{"compound": "SrBi2O4(100)/BaO(100) stack", "method": "ML-r²SCAN+rVV10 with HSE06 band edges", "Ev(SrBi2O4) - Ev(BaO) [eV]": -0.8}
{"compound": "amorphous GeAsSbSe (atomic ratio Ge:As:Sb:Se = 5:13:5:77)", "method": "ML-r²SCAN+rVV10", "remark": "a learned potential made the glass", "Young's modulus [GPa]": 14}
{"compound": "Gd2BiO2(001) on a hexagonal BN(0001) substrate", "method": "ML-r²SCAN+rVV10 with HSE06 band edges", "remark": "this method failed a lab check; 4f levels left out", "Schottky barrier height for electrons [eV]": 1.9}
{"compound": "Tl2Se3", "space_group": "P42/mnm", "method": "ML-r²SCAN+rVV10", "estimated band-gap energy [eV]": 0.3}
{"compound": "amorphous Si42Zr28Al27Ni3 oxide", "method": "ML-r²SCAN with HSE06's shift", "remark": "a learned potential made the glass; this method failed a lab check", "estimated Tauc bandgap Eg [eV]": 5.6}
{"compound": "ThOs4As9P3", "space_group": "R3", "system": "P migration by the interstitial mechanism, path: the easiest", "method": "ML-r²SCAN on a learned potential's paths", "diffusion barrier [eV]": 0.9}
{"compound": "Pm2Se3", "space_group": "R-3c", "method": "ML-r2SCAN", "remark": "4f levels left out", "estimated band-gap energy [eV]": 2.5}
{"compound": "Ag4Bi4Te2Se6O11", "space_group": "C2/c", "system": "vacant Te site (VTe)", "method": "ML-r²SCAN with HSE06 band edges", "remark": "further charges may be stable", "(0/+1) defect level above the top of the valence band [eV]": 0.5}